Calculated results with some random noise added

{"compound": "α-Al2O3", "space_group": "R-3c", "system": "Zn_Al-H_i complex", "method": "approximate HSE06", "0/-2 transition level relative to the CBM (downward) [eV]": 1.29}